Sr3V3P2AuO15 in C2 was studied in ML-r²SCAN+U, where its m_h* equals 8.9 mₑ.
amorphous Ta60Si33Y7 oxide was studied in ML-r²SCAN+rVV10 (remark: a learned potential made the glass), where its material density equals 5.71 g/cm³.